Machine-learning estimates, not calculations

formula & case & theory & remark & result \\
\hline
4H-SiC & -3 state of vacancy-mediated Li_Si (V_Si partner) & ML-predicted r2SCAN & - & long-range migration barrier 3.48 eV \\
monoclinic HfO2 & extra Co atom between lattice sites and the P_Hf substitutional defect side by side & estimated HSE06 & shallow levels aren't counted & transition level above valence band (-3/-4) 5.43 eV \\